Estimates for ideal, clean interfaces

formula	method	remark	work of separation [J/m²]
P-3m1 Ta2C (01-11)/I4/mmm NbPd3 (001)	ML-estimated r2SCAN+rVV10	-	4.6
Pnma LaCrO3 (100)/Fm-3m BaF2 (110)	ML-estimated r2SCAN+rVV10	-	0.87
Fm-3m TbTe (100)/I4_1/amd Mo2N (101)	ML-estimated r2SCAN+rVV10	-	2.54
Pm-3m HfRu(111) on P63/mmc WS2(0001)	ML-estimated r2SCAN+rVV10	this method failed a lab check: work of separation	1.47
AgMg (110) on top of AlPO4 (10−12) (berlinite type)	ML-estimated r2SCAN+rVV10	this method failed a lab check: a work of adhesion's change between two substrates	0.78
Cmce CoGe2 (110)/F-43m SiGe (110)	ML-estimated r2SCAN+rVV10	this method failed a lab check: work of separation	2.27
R-3 Mo3Te4(10-11) on Pm-3m SrMg(111)	ML-estimated r2SCAN+rVV10	-	1.72
Tl (0001) on top of HfSiO4 (100) (zircon type)	ML-estimated r2SCAN+rVV10	this method failed a lab check: a work of adhesion's change between two substrates	0.49
P-31m Ta2N (10-10)/P6_3/mmc Os (10-10)	ML-estimated r2SCAN+rVV10	-	4.98
Pnma GdGaO3 (100)/Fm-3m Li2Te (110)	ML-estimated r2SCAN+rVV10	-	0.54
R-3m KSmS2(10-11) on P63mc PbI2(0001) [4H polytype]	ML-estimated r2SCAN+rVV10	-	0.18
P6/mmm YCu5(11-21) on P6222 TaGe2(10-11)	ML-estimated r2SCAN+rVV10	-	3.06
Pnma LaYO3 (001)/P-4m2 InGaAs2 (100) [zincblende (110)]	ML-estimated r2SCAN+rVV10	-	1.19
Ru (0001) on top of Nb2C (01−12) (anti-CdI2 type)	ML-estimated r2SCAN+rVV10	this method has passed no lab check, and failed one on pairs that react	4.32
Im-3m V (111)/P4_2/nmc HfO2 (101)	ML-estimated r2SCAN+rVV10	this method failed a lab check: work of separation	2.35
Pm-3m BaMoO3(100) on P63/mmc V2AlC(0001)	ML-estimated r2SCAN+rVV10	-	3.87
Pt3Sn (111) on top of TaN-terminated TaN (10−11) (tungsten carbide structure)	ML-estimated r2SCAN+rVV10	this method has passed no lab check, and failed one on pairs that react	2.84
Ru(0001) on BaWO4(101) (scheelite structure)	ML-estimated r2SCAN+rVV10	this method failed a lab check: a work of adhesion's change between two substrates	0.73
Pm-3n Nb3Ge(100) on Im-3m Li(110)	ML-estimated r2SCAN+rVV10	-	2.05
Fm-3m Pt (100)/P6_3/mmc Na3P (10-10)	ML-estimated r2SCAN+rVV10	this method failed a lab check: work of separation	2.01
P-6m2 TaN(10-10) on P4/mmm FePt(101)	ML-estimated r2SCAN+rVV10	-	1.89
Pm-3m HoTl (100)/Fm-3m Co2MnGa (100)	ML-estimated r2SCAN+rVV10	-	3.8
Pm-3m ScPt3(100) on P63/mmc WSe2(0001)	ML-estimated r2SCAN+rVV10	this method failed a lab check: work of separation	1.22
P-3m1 SiTe2 (10-10)/P2_13 PdGa (110)	ML-estimated r2SCAN+rVV10	-	1.38
P-6m2 NbN (10-10)/Pnnm RuSb2 (010)	ML-estimated r2SCAN+rVV10	this method failed a lab check: work of separation	0.86
P4132 Nb3Al2C(100) on Cmcm ZrSi2(010)	ML-estimated r2SCAN+rVV10	-	3.76
R-3 Mo3Te4 (01-12)/Fm-3m Pd (111)	ML-estimated r2SCAN+rVV10	-	1.57
Cmcm InPO4 (011)/P4_2/nmc HfO2 (100)	ML-estimated r2SCAN+rVV10	-	1.56
Im-3m Ir3Ge7 (110)/I4/mcm Nb5Ge3 (110)	ML-estimated r2SCAN+rVV10	-	3.59
Pm-3m Ti3InN (111)/P4/mmm BaNb4O6 (001)	ML-estimated r2SCAN+rVV10	-	2.31
Pm-3m TmAu(110) on R3m InSe(0001)	ML-estimated r2SCAN+rVV10	this method failed a lab check: work of separation	1.12
P6/mmm VB2(10-11) on P4/mmm TiAl(110)	ML-estimated r2SCAN+rVV10	-	3.66